# Machine-learning estimates for possibly hypothetical materials (not first-principles results)

rhombohedral ordered Hg₀.₂₅Mg₀.₇₅S (R3m), at 300 K by ML-r2SCAN meta-GGA → anharmonic linewidth/frequency (heat-capacity-weighted, %) 2.17
hexagonal Sr₉Hf₁₂Zr₃Sc₂N₂₈ (P6̄c2) by ML-r2SCAN meta-GGA → average LO phonon energy 64.1 meV
Mg2PtIn3 (P63/mmc) by ML-r2SCAN meta-GGA → elastic tensor component C33 122 GPa
triclinic Fe₃Ti₄(PO₄)₆ (P1̄) by ML-r2SCAN+U shifted to the HSE06 gap → νd 20.8
orthorhombic KNaUSe₃ (Cmcm) by ML-r2SCAN+rVV10 → volumetric mass density 5.13 g cm⁻³
cubic Sc₃Ag (Pm3̄n) by ML-r2SCAN meta-GGA → ε2^inter(0.5 eV) 52
monoclinic NaLiMnSe₂ (Cm) by ML-r2SCAN shifted to the HSE06 gap → νd 13.0
orthorhombic Al₄As₂Se₃ (Imm2) by ML-r2SCAN+rVV10 and r2SCAN → elastic tensor component C33 76 GPa
TbHf9Sb5Rh (P4/nmm) by ML-r2SCAN meta-GGA (remark: 4f levels left out) → estimated electronic band gap Eg with SOC included 0.00 eV
La3YAl8Ni4Pd2 (P-3m1) by ML-r2SCAN meta-GGA → ε″(633 nm) 15.9
LaAgMgS3 (P21/m) by ML-r2SCAN meta-GGA → vibrational Helmholtz free energy at 50 K 31.6 meV atom⁻¹
rhombohedral ordered Mg₀.₂₅Zn₀.₇₅CO₃ (R3̄) by ML-r2SCAN meta-GGA → vibrational Helmholtz free energy at 1000 K -123 meV atom⁻¹
BaCa2CrO4Cl (I4/mcm), Cl vacancy by ML-r2SCAN with HSE06 band edges (remark: further charges may be stable) → (0/−) level's depth below the conduction band minimum 0.64 eV
rhombohedral aluminium trifluoride (AlF₃) (R3̄c), at 300 K by ML-r2SCAN meta-GGA → phonon frequency at which cumulative κ_lat reaches 90% of the total 393 1/cm
Y6Zn2Ag15S4 (P21/c) by ML-r2SCAN meta-GGA → min. plasma freq. 1.61 eV
hexagonal F₁₄Cd₉Tl₂₁ (P6̄2m) by ML-r2SCAN meta-GGA → cohesive energy Ec 2.66 eV per atom
tetragonal NiCoRuO₄ (P4₁22) by ML-r2SCAN+U shifted to the HSE06 gap → long-wavelength refractive-index anisotropy 0.036
cubic Sr₃GeN (Pm3̄m) by ML-DFT (PBEsol) → Young's modulus 75 GPa
monoclinic CuZn(TeO₃)₂ (P2₁/c) by ML-r2SCAN meta-GGA → E(next same-spin CB) − E(lowest CB) 0.00 eV
tetragonal Sc₄Au₃Sb (I4/mmm) by ML-r2SCAN meta-GGA → D(EF) with spin-orbit interaction 0.592 per eV per atom
monoclinic ZrTe₃ (001)/cubic LiBr (100) stack by ML-r2SCAN+rVV10 with HSE06 band edges (remark: this method failed a lab check) → hole barrier height 2.05 eV
monoclinic Mg₂Ga₆PPt₅S₆ (P2₁/m) by ML-r2SCAN+rVV10 → volumetric mass density 7.57 g cm⁻³
orthorhombic ordered Mg₀.₅Zn₀.₅Se (Pna2₁) by ML-r2SCAN meta-GGA → estimated SOC-corrected minimum direct gap 2.50 eV
monoclinic lithium scandium double tungstate (LiScW₂O₈) (C2/c) by ML-r2SCAN meta-GGA → Poisson's ratio σ 0.300